## Cs2RbVF6 in R-3m
ML-HSE06 results
refractive index: 1.49

## Li2FeIrO4 in Pmn2_1, no. 31
ML-r2SCAN+U and HSE06 results
highest thickness coupling coefficient k_t²: 7.4 %

## Ti4N5 in I4/m, no. 87
ML-r2SCAN results
13 component of the elastic stiffness tensor in Voigt notation: 134 GPa

## ZrNiIrY in P6_3mc, no. 186
ML-r2SCAN results
imaginary dielectric function ε_2 (interband only) at 3 eV: 15